Estimated by a model fitted to DFT

With ML-estimated HSE06, we obtain for Ca substituting for Hf adjacent to a single Si atom replacing Hf in Hf0.5Zr0.5O2 in hafnia's polar orthorhombic form, with Hf and Zr in alternate (001) planes (remark: shallow levels aren't counted) a ε(-2/-4) − E_V of 5.33 eV. Calculations on one K atom in an interstitial position paired with P substituting for Si at nearest-neighbour distance in c-Si with surrogate HSE06 yield a Fermi-level-dependent binding energy at the valence band's top of -0.44 eV. Calculations on the nearest-neighbour configuration of La on the Hf sublattice and I substituting for O in monoclinic HfO2 with estimated HSE06 (remark: shallow levels aren't counted) yield a +4/+2 level, VBM-referenced of 0.73 eV. With ML-predicted r2SCAN, we obtain for P substituting O and migrating via a O vacancy with charge +1 in α-quartz SiO2 a long-range migration barrier of 3.94 eV. With ML-predicted r2SCAN, we obtain for P in interstitial configuration [+5] in orthorhombic Si2N2O a migration energy of 2.03 eV. Calculations on O occupying one N site directly beside one Mn atom in place of a host Al atom in wurtzite AlN with ML-estimated HSE06 (remark: shallow levels aren't counted) yield a +1/0 thermodynamic level (from VBM) of 1.54 eV. Calculations on Lu on B's site next to interstitial Cu in h-BN (P63/mmc) with estimated HSE06 yield a binding energy (positive if they attract) (Lu_B(0) + Cu_i(+1) → Lu_B–Cu_i(+1)) of 1.09 eV. Calculations on the Li_Zn-Si_S complex in zinc-blende ZnS with ML-HSE06 (remark: shallow levels aren't counted) yield a transition level below conduction band (+3/+1) of 3.12 eV. With ML-estimated r2SCAN, we obtain for vacancy-mediated W_Si (V_Si partner) in charge state 0 in SiC (4H) a rate-limiting migration barrier of 5.24 eV. With ML-HSE06, we obtain for interstitial N diffusion in GeO2 (P42/mnm) (rutile, charge +3) a diffusion barrier of 1.32 eV. With estimated HSE06, we obtain for the 1NN complex of a single Ti atom replacing In with Se on the O sublattice in bixbyite In2O3 an association energy for Se_O(+4) + Ti_In(+1) → Se_O–Ti_In(+5) of -0.63 eV. With ML-predicted HSE06, we obtain for a complex of As at a site normally held by O and Ga on the Al sublattice at nearest-neighbour separation in α-Al2O3 (remark: shallow levels aren't counted) a -1/-3 level, VBM-referenced of 7.7 eV. With ML-HSE06, we obtain for Fe on interstitial sites carrying total charge 0 in wurtzite GaN a rate-limiting migration barrier of 0.98 eV. Calculations on a defect pair of the C interstitial and the vanadium interstitial in diamond-cubic germanium with ML-HSE06 (remark: shallow levels aren't counted) yield a (+/0) donor level above the valence band of 0.49 eV. With ML-estimated HSE06, we obtain for one S atom in place of a host O atom with one Li atom in place of a host In atom as its nearest neighbour in crystalline InGaZnO4, with Ga and Zn ordered in rows a pair binding energy (Li_In(-2) + S_O(+2) → Li_In–S_O(0)) of 2.41 eV. With ML-predicted HSE06, we obtain for the Al_Mo-Br_S pair in 2H-MoS2 (P63/mmc) a binding energy for E_F pinned at the conduction band's bottom of 1.54 eV. Calculations on interstitial Ga atoms in the +1 charge state in Y3Al5O12 (Ia-3d) (garnet) with estimated r2SCAN yield a diffusion barrier of 0.64 eV. With estimated HSE06, we obtain for the Na_La-V_La complex in hexagonal La2O3 a binding energy of the -3 complex of 0.23 eV. With ML-HSE06, we obtain for the 1NN complex of a single Sn atom replacing Si with the N monovacancy in beta-Si3N4 a binding energy of the pair in charge state +1 of 1.68 eV. With ML-predicted HSE06, we obtain for Cu on the Sn sublattice and K occupying one Sn site side by side in rutile SnO2 (P42/mnm) a binding energy (positive if they attract) (Cu_Sn(0) + K_Sn(-1) → Cu_Sn–K_Sn(-1)) of 1.95 eV. Calculations on a single Si atom replacing In and C substituting for In side by side in zinc-blende InP with surrogate HSE06 (remark: shallow levels aren't counted) yield a +2/0 ionization level above the VBM of 1.03 eV.